These calculated values have been blurred a little, so none is exact.

Note that the approximate hybrid DFT (HSE06) binding energy of the complex (neutral pair from neutral constituents, isolated defects minus complex) for substitutional boron on the gallium site paired with a gallium monovacancy in GaN (remark: B_Ga–v_Ga can rearrange into a lower defect) is 0.13 eV.
The conduction band offset ΔE$_c$ (positive if lower in the bottom layer) obtained with approximate r2SCAN+rVV10 with HSE06 band edges for a CdI$_2$/GaS heterobilayer is 0.3 eV.
Checked the approximate DFT (r2SCAN) monovacancy formation energy for diffusion of the Mo$_{Ti}$-V$_{Ti}$ complex in Ti (P6$_3$/mmc, #194, hcp) and got 2.53 eV.
For Cl as an interstitial at the interface of Si0.5Ge0.5 on Si(110) (0.6×10¹⁴ per cm²) (remark: the alloy is an ordered stand-in), the segregation energy E$_{seg}$ from the Si$_{0.5}$Ge$_{0.5}$ interior expected from approximate DFT (r2SCAN) is 0.0 eV.
If you need the vacancy–solute binding energy (positive values indicate attraction) for diffusion of the Zr$_{Ru}$-V$_{Ru}$ complex in Ru, approximate DFT (r2SCAN) gives 0.50 eV.
Entry for interstitial Li at the Ge/Si(110) interface (1.59×10¹⁴ per cm²): approximate hybrid DFT (HSE06) energy change on moving the impurity from bulk silicon to the interface = about -0.1 eV.
Note that the approximate DFT (r2SCAN) (0/+2) transition level above the valence band for an antimony monovacancy paired with the hydrogen interstitial in GaSb (remark: v_Sb–H_i can rearrange into a lower defect) is about -0.12 eV.
In the case of F on O's site next to N on O's site in cubic Sc2O3 (Ia-3), the (−1/0) acceptor level above the valence band from approximate PBE0 is 5.4 eV.
What does approximate DFT (r2SCAN) give for the lowest total energy found for defects 4.33 Å apart minus that of the nearest pair in the +1 charge state of substitutional gallium on the germanium site paired with an oxygen monovacancy in argutite (GeO$_2$)? 0.25 eV.
The approximate DFT (r2SCAN) number for the energy with respect to the main interfacial site when substituting for gallium in the fourth atomic layer of In$_{0.5}$Ga$_{0.5}$As of Fe in place of Al, Ga or In at the interface of In0.5Al0.5As on In0.5Ga0.5As(001) (1.44×10¹⁴ per cm²) is -0.02 eV.
The energy change on moving the impurity from bulk germanium to the interface obtained with approximate DFT (r2SCAN) for B substituting for Ge or Si at the Ge/Si(110) heterointerface (0.8×10¹⁴ per cm²) is about 0.1 eV.
Next is substitutional fluorine on the oxygen site paired with substitutional yttrium on the hafnium site in m-HfO$_2$, where approximate DFT (r2SCAN) puts the lowest total energy found for defects 3.73 Å apart minus that of the nearest pair in the 0 charge state at 0.28 eV.
